Values estimated by a neural network for real and hypothetical materials (not calculations)

When Te_{P} in beryllium diphosphide (BeP₂) [C2/c] (at the allowed chemical potentials that minimize its formation energy) is calculated with ML-r²SCAN with HSE06 band edges (remark: further charges may be stable), the formation energy with Fermi level in mid gap is 1.51 eV.